Estimated by a model fitted to DFT

crystal & symmetry & system & method & result \\
\hline
monoclinic hafnium(IV) oxide & P2$_{1}$/c, #14 & B incorporated on the Hf sublattice next to an interstitial Fe atom & ML-predicted hybrid DFT (HSE06) & binding energy E$_{b}$ for B$_{\mathrm{Hf}}^{-}$ + Fe$_{\mathrm{i}}^{3+}$ -> (B$_{\mathrm{Hf}}$-Fe$_{\mathrm{i}}$)$^{2+}$ (> 0 is attractive) 2.59 eV \\
beta-Ga2O3 & C2/m & Si on Ga's site next to W on Ga's site & ML-predicted hybrid DFT (HSE06) & binding energy E$_{b}$ for Si$_{\mathrm{Ga}}^{+}$ + W$_{\mathrm{Ga}}^{0}$ -> (Si$_{\mathrm{Ga}}$-W$_{\mathrm{Ga}}$)$^{+}$ (> 0 is attractive) -0.04 eV \\
zinc-blende CdTe & F-43m & Ag on Cd's site next to Na on Cd's site & ML-estimated hybrid DFT (HSE06) & binding energy E$_{b}$ for E$_{F}$ at the CBM (> 0 is attractive) -0.27 eV \\
wurtzite zinc monoxide & - & Ca incorporated on the Zn sublattice next to F incorporated on the O sublattice & ML-hybrid DFT (HSE06) & binding energy E$_{b}$ for Ca$_{\mathrm{Zn}}^{0}$ + F$_{\mathrm{O}}^{+}$ -> (Ca$_{\mathrm{Zn}}$-F$_{\mathrm{O}}$)$^{+}$ (> 0 is attractive) 0.21 eV \\